# Approximate values from a learned model for real and hypothetical materials (not first-principles results)

At the ML-r2SCAN level, YCuAl4Ge2 [R-3m] shows a universal anisotropy index of 0.204. At the ML-r2SCAN level, Ti$_4$Cr$_2$Si$_5$ [I$\bar{4}$2m, tetragonal] shows a universal anisotropy index of 0.076. According to ML-r2SCAN, La$_4$Ir$_3$Au [Pmm2, orthorhombic] has a universal anisotropy index of 1.21. According to ML-r2SCAN, Ti$_5$PdSn$_3$ [P6$_3$/mcm, hexagonal] has a universal anisotropy index of 0.181. At the ML-r2SCAN+rVV10 level, BaInSb$_2$ [Cmcm, orthorhombic] shows a universal anisotropy index of 1.38. According to ML-r2SCAN, W$_5$As$_4$ [I4/m, tetragonal] has a universal anisotropy index of 0.53. According to ML-r2SCAN, TiTm$_5$Cu$_2$ [I4/mmm, tetragonal] has a universal anisotropy index of 0.216. At the ML-r2SCAN level, EuGePd3PtRh [I4/mmm] shows a universal anisotropy index of 0.38. At the ML-r2SCAN level, NbNi4Pt [F-43m] shows a universal anisotropy index of 0.0231. At the ML-r2SCAN+rVV10 level, MnInGa$_3$Te$_2$Se$_3$O [P1, triclinic] shows a universal anisotropy index of 1.40. At the ML-r2SCAN level, LaCo3Ga4 [P4/mmm] shows a universal anisotropy index of 0.49. At the ML-r2SCAN level, Ho$_4$C$_2$AsS [P$\bar{6}$m2, hexagonal] shows a universal anisotropy index of 0.048. At the ML-r2SCAN level, ScDyB$_4$ [Pbam, orthorhombic] shows a universal anisotropy index of 0.143. At the ML-r2SCAN level, Mg$_3$Ir$_4$Sn [Im$\bar{3}$m, cubic] shows a universal anisotropy index of 0.112. According to ML-r2SCAN, Ba4Ag2O [C2/m] has a universal anisotropy index of 0.70. At the ML-r2SCAN level, BaNiRhAs$_2$ [P4/nmm, tetragonal] shows a universal anisotropy index of 0.37. According to ML-r2SCAN, KZr$_2$(AsO$_4$)$_3$ [R$\bar{3}$c, rhombohedral] has a universal anisotropy index of 0.72. At the ML-r2SCAN level, Y$_2$Al$_2$Fe$_3$Co$_2$Ir$_2$Rh [Pmm2, orthorhombic] shows a universal anisotropy index of 0.55. At the ML-r2SCAN level, ZrRh$_4$Zn$_2$Ga [P4/mmm, tetragonal] shows a universal anisotropy index of 0.148. At the ML-r2SCAN+U level, MgCu$_2$F$_6$ [R$\bar{3}$, rhombohedral] shows a universal anisotropy index of 2.04. At the ML-r2SCAN level, FeAg$_2$Ga$_7$ [P4/mnc, tetragonal] shows a universal anisotropy index of 0.278. At the ML-r2SCAN level, ZnGaNiPd2Au [I4/mmm] shows a universal anisotropy index of 1.35. At the ML-r2SCAN level, HoMoO4Br [R-3m, no. 166] shows a universal anisotropy index of 2.40. According to ML-r2SCAN, Ti$_2$Ga [I4/mmm, tetragonal] has a universal anisotropy index of 4.4. According to ML-r2SCAN+U, RbPb$_4$(AsO$_4$)$_3$ [P6$_3$, hexagonal] has a universal anisotropy index of 0.283. At the ML-r2SCAN+rVV10 level, Ga$_3$H$_8$C$_9$IN$_3$ [P1, triclinic] shows a universal anisotropy index of 4.3. At the ML-r2SCAN level, LaTiN$_2$ [Pmmn, orthorhombic] shows a universal anisotropy index of 0.33. At the ML-r2SCAN level, Sr$_2$Mg$_4$Sc$_6$InSn [P$\bar{6}$m2, hexagonal] shows a universal anisotropy index of 0.62. According to ML-r2SCAN, ZrPd$_4$In$_3$ [P4/mmm, tetragonal] has a universal anisotropy index of 1.67. According to ML-r2SCAN, YRh2Al10 [Cmcm] has a universal anisotropy index of 0.079. According to ML-r2SCAN, Sr$_2$Y$_2$SiGe$_4$Au [R3, rhombohedral] has a universal anisotropy index of 0.43. At the ML-r2SCAN level, RhGa$_2$Sn [Cmcm, orthorhombic] shows a universal anisotropy index of 1.04.